At the ML-r²SCAN level, ThOTe (P4/nmm) shows an ε(0) of 23.5.